Estimated by a model fitted to DFT

| Crystal | Space group | Case | Theory | Remark | Result |
|---|---|---|---|---|---|
| wurtzite AlN | - | 1NN complex of an interstitial C atom with substitutional Sn on the Al site | ML-HSE06 | shallow levels aren't counted | transition level below conduction band (-1/-3) 0.32 eV |
| β-Ga2O3 | C2/m | oxygen vacancy beside scandium replacing a gallium atom | ML-HSE06 | - | neutral-state association energy -0.17 eV |
| α-quartz SiO2 | - | F on the O sublattice and an interstitial Li atom side by side | ML-HSE06 | - | binding energy at E_F = mid-gap -0.82 eV |
| 3C-SiC | F-43m, cubic | vanadium incorporated on the C sublattice paired with a C antisite on the Si site | ML-HSE06 | - | E<sub>bind</sub> for C<sub>Si</sub><sup>0</sup> + vanadium<sub>C</sub><sup>+1</sup> ⇌ (C<sub>Si</sub>-vanadium<sub>C</sub>)<sup>+1</sup> (> 0 is attractive) 1.68 eV |
| polar orthorhombic HfO2 | - | Lu_Hf-Li_i complex | ML-estimated HSE06 | - | binding energy (positive if they attract) (Lu_Hf(-1) + Li_i(-1) → Lu_Hf–Li_i(-2)) 0.11 eV |
| silicon | - | Co interstitial in the first coordination shell of a vacancy left by a missing Si atom | surrogate HSE06 | shallow levels aren't counted | (-1/-2) level measured from the valence band maximum 1.11 eV |
| α-Al2O3 | - | Cu interstitial beside interstitial Be | ML-estimated HSE06 | shallow levels aren't counted | E_C − ε(+3/+1) 2.9 eV |
| bulk 2H-MoS2 | - | Ca on Mo's site next to O on S's site | surrogate HSE06 | shallow levels aren't counted | transition level above valence band (-1/-2) 0.65 eV |
| CuAu-I ordered InGaAs2 | P-4m2 | nearest-neighbor pair of a H interstitial and a Li atom occupying a Ga site, an ordered alloy | estimated HSE06 | - | binding energy when E_F lies at the conduction band's bottom 1.16 eV |